Calculated results with some random noise added

Task: estimate the approximate DFT-r2SCAN result for interstitial Co (Co_i) diffusion in indium phosphide (q=+1, unpaired electrons: 2) (remark: The search reached its limit of time before it had tried every likely hop, so a lower path is likelier than usual).
Answer: migration barrier (in all three dimensions) 0.69 eV

Task: estimate the approximate DFT-r2SCAN result for migration of the N_O–V_O pair in corundum alumina (q=-1) (remark: At the highest saddle the closed shell isn't the lowest electronic state).
Answer: migration barrier (in all three dimensions) 5.61 eV

Task: estimate the approximate DFT-HSE06 result for a complex of a N dopant on an O site and a Cl dopant on an O site in β-gallium oxide [C2/m, No. 12].
Answer: transition level below conduction band (+2/+1) 2.85 eV

Task: estimate the approximate DFT-HSE06 result for a complex of an Y dopant on a Hf site and a N dopant on an O site in HZO [Pc, No. 7] (long-range-ordered alloy) (remark: the host may rearrange around N_O–Y_Hf(+4); N_O–Y_Hf(+4) may not be converged).
Answer: transition level above valence band (+4/+3) 1.34 eV